Learned estimates of DFT results for materials that may not exist (not simulated directly)

Crystal & Functional & Remark & Static dielectric constant \\
\hline
amorphous Si56Al19B20P5 oxide & ML-DFT (r2SCAN) & a learned potential made the glass & 4.11 \\
a-Sn$_{59}$Sb$_{15}$Fe$_{14}$Ge$_{12}$ & ML-DFT (r2SCAN) & a learned potential made the glass & 28.9 \\
non-crystalline La$_{2}$O$_{3}$-Bi$_{2}$O$_{3}$-TiO$_{2}$ (molar ratio 47.4:28.1:24.6) & ML-DFT (r2SCAN) & a learned potential made the glass & 23.7 \\
non-crystalline Ga$_{2}$O$_{3}$-SiO$_{2}$ (molar ratio 92.3:7.7) & ML-DFT (r2SCAN) & a learned potential made the glass & 10.8 \\
non-crystalline P$_{38}$S$_{33}$Te$_{29}$ & ML-DFT (r2SCAN) & a learned potential made the glass & 15.0 \\
non-crystalline SiO$_{2}$-TiO$_{2}$ (molar ratio 76:24) & ML-DFT (r2SCAN) & a learned potential made the glass & 5.43 \\
amorphous Al48Si38Y14 oxide & ML-DFT (r2SCAN) & a learned potential made the glass & 7.6 \\
non-crystalline HfO$_{2}$-Al$_{2}$O$_{3}$-SiO$_{2}$ (molar ratio 67.5:22.7:9.8) & ML-DFT (r2SCAN) & a learned potential made the glass & 13.9 \\